Predictions of a model fitted to DFT for possibly hypothetical materials.

When Pa$_3$NpLi$_{12}$S$_{16}$ (P2/c) is calculated with ML-HSE06 hybrid DFT, the estimated band gap is 1.78 eV.
When AsOF (P21) is calculated with ML-DD-r2SCANH with spin-orbit coupling, the estimated band gap is 7.10 eV.